At the ML-r²SCAN level, orthorhombic cesium perrhenate shows an energy separation between the two highest valence bands of 0.00 eV.
According to ML-r²SCAN+rVV10, BaTcO$_4$Br (C2/m) has an energy separation between the two highest valence bands of 0.24 eV.
According to ML-r²SCAN, SrGa$_{12}$O$_{19}$ (strontium hexagallate) (P6$_3$mc) has an energy separation between the two highest valence bands of 0.00 eV.
According to ML-r²SCAN, KLaP$_4$O$_{12}$ (potassium lanthanum tetraphosphate) (C2/c) has an energy separation between the two highest valence bands of 0.00 eV.
According to ML-r²SCAN, SrHfSi₂O₇ (C2) has an energy separation between the two highest valence bands of 0.16 eV.
At the ML-r²SCAN level, RbAlAsH (P6$_3$mc) shows an energy separation between the two highest valence bands of 0.00 eV.
According to ML-r²SCAN, BaNiGa$_4$O$_8$ (Cmmm) has an energy separation between the two highest valence bands of 0.09 eV.
According to ML-r²SCAN+rVV10, C$_{11}$H$_{12}$FIBa$_4$O$_3$ (P1) has an energy separation between the two highest valence bands of 0.02 eV.
At the ML-r²SCAN+rVV10 level, Mo2O5(TeO3) (P-1) shows an energy separation between the two highest valence bands of 0.23 eV.
At the ML-r²SCAN+rVV10 level, C$_8$H$_{20}$N$_{10}$Ca (P2$_1$/c) shows an energy separation between the two highest valence bands of 0.00 eV.
According to ML-r²SCAN+rVV10, Be$_2$ZnCd$_9$Te$_{12}$ (Cm) has an energy separation between the two highest valence bands of 0.00 eV.
At the ML-r²SCAN level, Li2TiS3 (C2/m) shows an energy separation between the two highest valence bands of 0.01 eV.
According to ML-r²SCAN, NaSi$_3$P$_4$ (I$\bar{4}$2m) has an energy separation between the two highest valence bands of 0.12 eV.
At the ML-r²SCAN+rVV10 level, AlOBr (Pca21) shows an energy separation between the two highest valence bands of 0.02 eV.
At the ML-r²SCAN+rVV10 level, Fe10H12F8 (P21/c) shows an energy separation between the two highest valence bands of 0.00 eV.
According to ML-r²SCAN, KPF$_6$ (potassium hexafluorophosphate) (R$\bar{3}$) has an energy separation between the two highest valence bands of 0.00 eV.
At the ML-r²SCAN+rVV10 level, C$_{12}$H$_{14}$ClNO$_2$S (P$\bar{1}$) shows an energy separation between the two highest valence bands of 0.04 eV.
At the ML-r²SCAN+rVV10 level, C$_7$H$_4$N$_4$O$_3$Zn (P2$_1$/c) shows an energy separation between the two highest valence bands of 0.00 eV.
According to ML-r²SCAN, Sr5As2S2 (P21/c) has an energy separation between the two highest valence bands of 0.00 eV.
According to ML-r²SCAN+rVV10, Mn(ClO$_3$)$_4$ (P4/n) has an energy separation between the two highest valence bands of 0.00 eV.
According to ML-r²SCAN, Cd$_6$AuScZrTi$_7$O$_{24}$ (R3) has an energy separation between the two highest valence bands of 0.01 eV.
According to ML-r²SCAN+rVV10, BaSrHgBrClO$_2$ (Imm2) has an energy separation between the two highest valence bands of 0.21 eV.
At the ML-r²SCAN+rVV10 level, C$_{17}$H$_{19}$NO$_2$Se (Cc) shows an energy separation between the two highest valence bands of 0.00 eV.
According to ML-r²SCAN, LiSr$_2$AgCl$_4$ (P4/mmm) has an energy separation between the two highest valence bands of 1.97 eV.